Machine-learning estimates, not calculations

estimated r2SCAN+rVV10 run on cubic CoGa(110)/hexagonal HfB2(10-11) finished: work of separation per unit area = 3.35 J/m2
estimated r2SCAN+rVV10 run on orthorhombic CrB(021)/hexagonal Co(0001) finished: work of separation per unit area = 5.46 J/m2
estimated r2SCAN+rVV10 run on cubic Fe(110)/rhombohedral RbSmS2(0001) (remark: this method failed a lab check: work of separation) finished: work of separation per unit area = 0.37 J/m2
estimated r2SCAN+rVV10 run on tetragonal Hf2Si(101)/orthorhombic Fe3Al2Si4(010) finished: work of separation per unit area = 3.62 J/m2
estimated r2SCAN+rVV10 run on orthorhombic SrNbO3(101)/cubic GaAs(100) (remark: this method failed a lab check: work of separation) finished: work of separation per unit area = 1.6 J/m2
estimated r2SCAN+rVV10 run on orthorhombic TiSi(210)/tetragonal W5Si3(100) finished: work of separation per unit area = 2.6 J/m2
estimated r2SCAN+rVV10 run on Be(0001)/HfC(110) (rock salt type) interface (remark: this method has passed no lab check, and failed one on pairs that react) finished: interface separation energy = 3.92 J/m2
estimated r2SCAN+rVV10 run on tetragonal Ti5Te4(110)/cubic TbZn(100) finished: work of separation per unit area = 1.88 J/m2
estimated r2SCAN+rVV10 run on cubic InAs(110)/orthorhombic RbO(011) finished: work of separation per unit area = 0.26 J/m2
estimated r2SCAN+rVV10 run on cubic MgCu2(100)/tetragonal Mo2B(001) finished: work of separation per unit area = 3.32 J/m2
estimated r2SCAN+rVV10 run on hexagonal PbI2(0001) [4H polytype]/cubic Ge(110) finished: work of separation per unit area = 0.27 J/m2
estimated r2SCAN+rVV10 run on hexagonal Dy(0001)/trigonal Tm2O2S(01-11) (remark: this method failed a lab check: work of separation) finished: work of separation per unit area = 2.09 J/m2